Output of a DFT surrogate for materials that may not exist (not first-principles results).

Ta(100) on a CsGeI₃(11-20) substrate by ML-r2SCAN+rVV10 -> interface dipole (ID) -1.16 eV
ZnO(11-20) on a SiC(110) (F-43m) substrate by ML-r2SCAN+rVV10 -> interface dipole (ID) -0.94 eV
NaHF₂(01-12) on a Cs₂TeBr₆(100) substrate by ML-r2SCAN+rVV10 -> interface dipole (ID) 0.20 eV
P-6m2 MoC(10-11) on Pnma TlAgTe(100) by ML-r2SCAN+rVV10 -> interface dipole (ID) 0.35 eV
R3m GeTe(11-20) on C2/m SrBi2O4(100) by ML-r2SCAN+rVV10 -> interface dipole (ID) 0.72 eV
CaO(100) on a hexagonal CdSe(0001)A substrate, lattice match 2 by ML-r2SCAN+rVV10 -> interface dipole (ID) -1.56 eV
Ca(111) on a MoSe₂(0001) substrate by ML-r2SCAN+rVV10 -> interface dipole (ID) -1.34 eV
GaAs(110) on a cubic ZnS(110) substrate by ML-r2SCAN+rVV10 -> interface dipole (ID) -0.07 eV